Surrogate-model predictions

crystal; symmetry; system; method; migration barrier [eV]
hexagonal SiC; P6_3mc; diffusion of interstitial magnesium, 4H, q=+2; ML-predicted r²SCAN; 2.45
cubic CdTe; F-43m; diffusion of interstitial helium, zinc-blende, q=0; ML-r²SCAN; 0.51